V(110) in contact with Li-terminated γ-LiAlO2-structured LiAlO2(101) was studied in ML-r²SCAN+rVV10 (remark: this method failed a lab check), where its work of interfacial separation per unit area equals 1.3 J/m2.